Estimates, from a fitted model

Columns: ML-estimated Debye θ [K]; ML-estimated highest phonon frequency ω_max [cm^-1]; ML-estimated polycrystalline bulk modulus [GPa]
OAs = 220 715 16
Eu3Ir4Mg4 = 210 268 80
LuInCu3.99P0.01 = 300 254 110
V0.87CoSb0.4As0.6 = 400 332 140
MnCu = 360 228 100
CoAs2Rh2 (I4/mmm) = 290 302 160
Ni4Sb10.24Ge1.76 = 250 243 90
V4Fe8Re2 = 430 335 230
ZrCSb = 330 726 100
V2.66Rh4.75Pt0.25B2 = 420 542 260
SrSbCo4 = 270 263 90
Er4CoH (F-43m) = 210 499 67
As2Cr2.4O2Sc0.6Sr2 = 300 505 76
Y4CdRu = 240 201 64
TaReGe (Ima2) = 310 279 250
YbFeIn = 220 204 67